Machine-learning estimates, not calculations

- ZrO2 (P21/c), Co migration by the interstitial mechanism, monoclinic, charge 0: ML-r2SCAN migration barrier 2.07 eV
- β-Ga2O3, Nb_Ga substitutional defect next to Ti at a site normally held by Ga: ML-estimated HSE06 E_B (neutral) 0.03 eV
- α-Al2O3 (R-3c), interstitial Be directly beside interstitial Be: ML-estimated HSE06 (remark: shallow levels aren't counted) E_C − ε(+4/+2) 3.62 eV
- wurtzite ZnO (P63mc), F-on-O substitution and Cd on the Zn sublattice on neighbouring sites: ML-estimated HSE06 Fermi-level-dependent binding energy at mid-gap 0.14 eV
- hexagonal GaN, single P atom replacing Ga with substitutional Be on the Ga site as its nearest neighbour: ML-estimated HSE06 binding energy (positive if they attract) (Be_Ga(-1) + P_Ga(+2) → Be_Ga–P_Ga(+1)) 1.01 eV
- fluorite CaF2, nearest-neighbor pair of a Sn atom occupying a Ca site and Al in place of one Ca atom: ML-HSE06 (remark: shallow levels aren't counted) location of ε(+3/+1) above the valence band edge 4.97 eV
- bixbyite In2O3 (Ia-3), W on In's site next to interstitial vanadium (V, which isn't a vacancy): ML-estimated HSE06 (remark: shallow levels aren't counted) trap level E$_{t}$ − E$_{v}$ (5+/4+) 1.52 eV
- InGaZnO4 (P2/m), complex of substitutional Ta on the Ga sublattice and a Mn interstitial, an ordered alloy: surrogate HSE06 association energy for Ta_Ga(+2) + Mn_i(0) + e⁻ → Ta_Ga–Mn_i(+1) 0.23 eV